Neural-network predictions for real and hypothetical materials

Sr2TlOsO6 in P21/c, at 300 K / ML-r²SCAN / isochoric heat capacity 2.48 MJ/(m³ K)
Ni2SeS2 in C2/c, #15 / ML-r²SCAN / reflectance (650 nm) 56.0 %
Cs6Li3TaCuAs5 in P-3m1, #164 / ML-r2SCAN+rVV10 shifted to the HSE06 gap / birefringence at 589 nm 0.54
FePSi2S6 in Pna21 / ML-r2SCAN+U / volume 22.0 Å³ per atom
Sc5Ag in Cm, #8 / ML-r²SCAN / Poisson ratio 0.276
TaNiAu2 in P4mm, #99 / ML-r²SCAN / unscreened plasma energy of free electrons 5.60 eV
Ba3Zr2Ag3RhO10 in P-1, #2 / ML-r²SCAN / net moment 0.000 μB per atom
Co3Pd12Zn in P4/mmm, #123 / ML-r²SCAN / spin polarisation at Fermi level -51 %
ScCo6Ge4 in P-6m2, #187 / ML-r²SCAN / lowest plasma frequency 1.58 eV
Ti3MoNi12 in P4/mmm, #123 / ML-r²SCAN / longitudinal sound speed 6.46 km/s
Ba3Mg4O4 in Immm / ML-r²SCAN / colour CIELAB (L*) 58.1
LiBa3IrO6 in R-3c, #167 / ML-r²SCAN / zero point energy 49.4 meV/atom
DyNi(SeO4)(OH)3 in Pnma, #62, for T = 300 K / ML-r2SCAN+U / lattice thermal conductivity 2.10 W/(m K)
Ba3Bi7PtAu in Im-3m, #229 / ML-r2SCAN+rVV10 / reflectance (450 nm) 48.8 %
C10H12Sr4O2SZn in P-1, #2 / ML-r2SCAN with spin–orbit coupling / valence spin splitting 0.00 meV
Y3Pd2Bi4 in C2/m / ML-r²SCAN / states at Fermi level 0.349 per eV per atom